Fm-3m LuN(100) on F-43m Li2AgSb(100) / ML-r2SCAN+rVV10 / dipole-induced potential shift at the interface: -0.35 eV
MnTi2At4 (P-3m1) / ML-r2SCAN+rVV10 / highest magnetic moment on any atom: 4.4 μB